These calculated values have been blurred a little, so none is exact.

Estimated association energy (neutral defects, energy released on pairing) for the (v_O + Ga_Mg) complex in rock-salt MgO (approximate HSE06): 0.73 eV.
The entry for the (P_Ge + Hf_Ge) complex in quartz-type GeO2 records the approximate HSE06 association energy (neutral defects, energy released on pairing) as about 0.6 eV.
Density functional theory with approximate r2SCAN puts the metastable (-1/-2) defect level above the top of the valence band for N on O's site next to Sc on Hf's site in HfZrO4 (Pc, an ordered alloy) at about 1.99 eV.
For the (v_O + F_O) complex in monoclinic ZrO2 (P21/c, no. 14), approximate HSE06 gives the (+1/0) defect level above the top of the valence band as 4.17 eV.
The approximate LDA (VASP) data give the E_seg per defect for a Σ27(115) grain boundary in Co with B for its tight atom as about -2.06 eV.
For a system consisting of the (H_i + W_Hf) complex in monoclinic HfO2 (remark: some electrons of W_Hf–H_i(-2) may be the host's own; some electrons of W_Hf–H_i(-3) may be the host's own), the approximate PBE0 (-2/-3) defect level above the top of the valence band is about 5.94 eV.
